crystal  symmetry  case  theory  remark  result
BeB2S4  I-4  S vacancy, in the growth that favours it most  ML-r2SCAN+rVV10 with HSE06 band edges  further charges may be stable  ΔHf (EF = E_VBM + Eg/2) 3.3 eV
amorphous Ga41Ti24Al18La17 oxide  -  -  ML-DFT (r2SCAN)  a learned potential made the glass  ε(0) 16
a-ZrO2 with a Ta3Cr metal gate  -  -  ML-DFT (r2SCAN)  a learned potential made the glass; this method failed a lab check  EWF 3.9 eV
tetragonal TaNbFe2Ru2Pt18  P4/mmm, no. 123  -  ML-DFT (r2SCAN)  -  intrinsic resistivity at 300 K 34 μΩ cm
glassy Hf–Mg–Lu–O–N (33.9 at.% Hf, 3.2 at.% Mg, 2.8 at.% Lu, 30.1 at.% O and 30.1 at.% N)  -  -  ML-r2SCAN with HSE06's shift  a learned potential made the glass; this method failed a lab check  predicted Tauc gap 3.2 eV
Zn dissolved in Ta at 500 K  -  -  ML-DFT (r2SCAN)  -  free energy of grain boundary segregation -0.8 eV
amorphous Sb11Se48S41  -  -  ML-r2SCAN with HSE06's shift  a learned potential made the glass; this method failed a lab check  predicted Tauc gap 1.5 eV
glassy Hf–Al–Y–O–N (20.5 at.% Hf, 9.1 at.% Al, 8.4 at.% Y, 51.5 at.% O and 10.5 at.% N)  -  -  ML-r2SCAN with HSE06's shift  a learned potential made the glass; this method failed a lab check  predicted Tauc gap 4.2 eV
Hg2NF  R-3m  -  ML-DFT (r2SCAN)  -  predicted bandgap 0.7 eV
Cu2S(100)/LaTaO4(001) heterojunction, coincidence cell 2  -  -  ML-r2SCAN+rVV10 with HSE06 band edges  -  VBO (film − the substrate) 2.4 eV
glassy Si–Zr–O–N (35 at.% Si, 5.7 at.% Zr, 14.8 at.% O and 44.4 at.% N)  -  -  ML-r2SCAN with HSE06's shift  a learned potential made the glass; this method failed a lab check  predicted Tauc gap 3.6 eV
orthorhombic Gd2Co3Sn9  Cmcm, no. 63  pair of Sn_Co and Co_Sn antisite defects, charge: 0  ML-DFT (r2SCAN)  -  site-exchange energy for two neighboring atoms 2.1 eV